These calculated values have been blurred a little, so none is exact

{"compound": "monoclinic HfO2", "system": "substitutional Ba on the Hf site and a single Cu interstitial on neighbouring sites", "method": "approximate HSE06", "energy released by the reaction Ba_Hf(-2) + Cu_i(+2) → Ba_Hf–Cu_i(0) [eV]": 1.42}
{"compound": "4H-SiC", "space_group": "P63mc", "system": "Ga-on-Si substitution paired with a single Be atom replacing Si at nearest-neighbour distance", "method": "approximate HSE06", "fixed-charge binding energy for Be_Si(0) + Ga_Si(-1) → Be_Si–Ga_Si(-1) [eV]": 0.09}
{"compound": "Al2O3", "system": "diffusing N interstitials carrying total charge -3, θ-phase", "method": "approximate r2SCAN", "hopping barrier for long-range diffusion (along [0 1 0]) [eV]": 1.23}
{"compound": "diamond cubic Si", "system": "Au at a Si site next to a Cr_i interstitial", "method": "approximate HSE06", "fixed-charge binding energy (q = +1) [eV]": 0.89}